Within ML-r2SCAN meta-GGA, InNiCoLa2 (No. 11) is found to have a smallest eigenvalue of the unscreened plasma frequency tensor of 1.90 eV.

TiZr2C3 (No. 71) was studied in ML-r2SCAN meta-GGA, where its smallest eigenvalue of the unscreened plasma frequency tensor equals 3.35 eV.

FeSi4Nb5 (No. 123) was studied in ML-r2SCAN meta-GGA, where its smallest eigenvalue of the unscreened plasma frequency tensor equals 2.37 eV.

Within ML-r2SCAN meta-GGA, ZrScPSe (No. 160) is found to have a smallest eigenvalue of the unscreened plasma frequency tensor of 1.47 eV.